ML estimates for possibly hypothetical materials (not calculations)

## tetragonal Bi2O2Te(112) with an orthorhombic Co2Si(001) overlayer
ML-r2SCAN+rVV10 results
remark: this method failed a lab check
interfacial work of separation: 1.79 J/m^2

## GeLa2Pt3Si4 (P-4m2, #115)
ML-r2SCAN results
formation energy: -1.03 eV atom⁻¹